All results below come from a machine-learned surrogate that estimates what the named method would give; none is a calculation or measurement. Some random noise has been added.

When baddeleyite-type ZrO2(-111) coated with Pd(001), with fluorine impurities at 9.0e14 cm⁻² at the boundary (remark: not checked against measurements) is treated with ML-r²SCAN, the relaxed work of separation (cost per unit area of detaching the film, with the impurity on the more favourable face) is 0.98 J/m².
The ML-r²SCAN+rVV10 value of the interfacial work of separation (both surfaces relaxed, impurity retained by the one that binds it more strongly) for TiN(001) on NiGe(111) with boron at 0.28 monolayer coverage where the two meet (remark: this method has passed no lab check, and failed one on pairs that react) is 1.83 J/m².
For a system consisting of Au(001) on TiN(001) with 3.7 fluorine atoms per square nanometre between them (remark: this method has passed no lab check, and failed one on pairs that react), the ML-r²SCAN+rVV10 work of separation (relaxed, with the impurity staying on whichever surface gives the lower energy) is 0.53 J/m².
As for Pd(001) on β-silicon nitride-type Si3N4(0001) with carbon at an areal density of 12.0 nm^-2 between them (remark: this method failed its lab check), the work of adhesion (energy per area to part the interface into relaxed surfaces, leaving the impurity where the energy is lower) with ML-r²SCAN+rVV10 comes out at 1.9 J/m².
Going by ML-r²SCAN, the work of separation after relaxation for a film of Ta(110) on AlF3(01-12) with carbon at a dose of 8.3e14 cm^-2 at the interface (remark: not checked against measurements) should be 0.9 J/m².
The work of separation after relaxation for an overlayer of Cu(111) on YB6(111) with an amount of fluorine equivalent to 0.44 ML at the buried interface (remark: not checked against measurements), according to ML-r²SCAN, is about 0.55 J/m².
The ML-r²SCAN+rVV10 prediction for the relaxed film-substrate work of separation of Pt(111) on baddeleyite-type HfO2(001) with 0.67 ML of fluorine between them (remark: this method failed a lab check: a work of adhesion's change between two substrates) is 2.33 J/m².
Next is the Al3Sc(111)/α-cristobalite-type SiO2(001) interface after the addition of boron at a coverage of 0.45 ML (remark: this method failed a lab check: a work of adhesion's change between two substrates), where ML-r²SCAN+rVV10 puts the work of separation after relaxation at about 1.4 J/m².
For Pd(111) in contact with SrSnO3(001) across an interface containing a sheet density of 3.3e14 sulfur atoms per cm² (remark: this method failed a lab check: a work of adhesion's change between two substrates), we find the ML-r²SCAN+rVV10 relaxed work of separation (impurity left on the energetically preferred surface) to be 0.82 J/m².
The relaxed work of adhesion that ML-r²SCAN assigns to Cr(110) on N-terminated Ti3AlN(001) with titanium at 0.81 monolayer coverage where the two meet (remark: not checked against measurements) is about 3.75 J/m².
For the Tl(0001)/V-terminated VB2(0001) stack with 0.86 ML of fluorine between the layers (remark: this method has passed no lab check, and failed one on pairs that react), we find the ML-r²SCAN+rVV10 relaxed separation work (lower of the values for leaving the impurity on the film or on the substrate) to be 0.9 J/m².
The ML-r²SCAN result for the relaxed separation work of the interface between TiN(001) and MgTiO3(10-14) containing carbon at 2.7 atoms per nm² (remark: not checked against measurements) is about 0.9 J/m².
Density functional theory with ML-r²SCAN puts the work of separation for an interface holding 0.45 ML of oxygen between Cd(0001) and YF3(010) (remark: not checked against measurements) at 0.6 J/m².
Evaluating the relaxed film-substrate work of separation for the Cd(0001)/B-terminated AlB2(0001) interface after the addition of an amount of carbon equivalent to 3/4 ML (remark: not checked against measurements) with ML-r²SCAN gives 0.4 J/m².
The ML-r²SCAN+rVV10 number for the work of adhesion (energy per area to part the interface into relaxed surfaces, leaving the impurity where the energy is lower) of the Ru(0001)/B-terminated ZrB2(0001) junction incorporating 7.7 atoms/nm² of carbon (remark: this method has passed no lab check, and failed one on pairs that react) is about 4.5 J/m².
